Calculated results with some random noise added

Crystal, Symmetry, Case, Theory, Remark, Transition level (+4/+2) above E_v [eV]
monoclinic HfO2, P21/c, S on O's site next to Sn on Hf's site, approximate HSE06, a level of S_O–Sn_Hf may be missing, 1.37